ML estimates for possibly hypothetical materials.

Compound	Method	Electron barrier [eV]
In (101) on top of SrO (110) (rock salt type)	ML-r2SCAN+rVV10 with HSE06 band edges	1.22